Machine-learning estimates, not calculations

We ran ML-estimated r²SCAN+rVV10 on a TiSi2 (111) [Fddd]/TbMg (111) stack and found that its work of separation (WoS) is 2.7 J m⁻².
When an YbHg (111)/Li3Sb (110) stack is calculated with ML-estimated r²SCAN+rVV10 (remark: this method failed a lab check: work of separation), the work of separation (WoS) is 1.2 J m⁻².
We ran ML-estimated r²SCAN+rVV10 on Fm-3m Ir(110) on P3121 BiPO4(10-10) (remark: this method failed a lab check: work of separation) and found that its work of separation (WoS) is 1.6 J m⁻².
We ran ML-estimated r²SCAN+rVV10 on a LuPd (100)/ZrSi2 (001) stack and found that its work of separation (WoS) is 3 J m⁻².
We ran ML-estimated r²SCAN+rVV10 on the Pb (001)–N-terminated Ta2N (0001) interface (remark: this method has passed no lab check, and failed one on pairs that react) and found that its interfacial cleavage energy is 0.8 J m⁻².
When a Pd3Sn (111)/CuS (0001) stack is calculated with ML-estimated r²SCAN+rVV10, the work of separation (WoS) is 1.6 J m⁻².
When a PtO2 (010)/BaZnOS (110) stack is calculated with ML-estimated r²SCAN+rVV10, the work of separation (WoS) is 1.4 J m⁻².
We ran ML-estimated r²SCAN+rVV10 on a Co2MnSi (111)/GdTaO4 (010) stack (remark: this method failed a lab check: work of separation) and found that its work of separation (WoS) is 1.6 J m⁻².
We ran ML-estimated r²SCAN+rVV10 on a Na2Se (110)/Ca3BiN (110) stack and found that its work of separation (WoS) is 0.7 J m⁻².
We ran ML-estimated r²SCAN+rVV10 on the Pt3Sn (111)–HfN (001) interface (remark: this method has passed no lab check, and failed one on pairs that react) and found that its interfacial cleavage energy is 3.4 J m⁻².
When a cubic CdSe (111)A/cubic GeTe (111) stack is calculated with ML-estimated r²SCAN+rVV10, the work of separation (WoS) is 0.6 J m⁻².
We ran ML-estimated r²SCAN+rVV10 on Fm-3m YSe(100) on I41/amd HfSiO4(110) (remark: this method failed a lab check: work of separation) and found that its work of separation (WoS) is 0.8 J m⁻².
We ran ML-estimated r²SCAN+rVV10 on a Mo3Te4 (10-11)/RhF3 (01-12) stack (remark: this method failed a lab check: work of separation) and found that its work of separation (WoS) is 1.1 J m⁻².
When a HfSi (210)/β-W (100) stack is calculated with ML-estimated r²SCAN+rVV10, the work of separation (WoS) is 4.8 J m⁻².
We ran ML-estimated r²SCAN+rVV10 on a Hf2S (0001)/cubic CdS (110) stack (remark: this method failed a lab check: work of separation) and found that its work of separation (WoS) is 2.9 J m⁻².
When a W2B (101)/MoGe2 (100) stack is calculated with ML-estimated r²SCAN+rVV10, the work of separation (WoS) is 4.1 J m⁻².